Surrogate-model predictions

{"compound": "Pnma Pt3Ge2(001)/Pnma TiSi(001) interface", "method": "ML-estimated r2SCAN+rVV10", "W_sep [J m⁻²]": 2.49}